Surrogate-model predictions

Within ML-estimated r²SCAN+rVV10, P63/mmc Dy(0001) on P6222 TaGe2(0001) is found to have a work of interfacial separation of 3.16 J m⁻².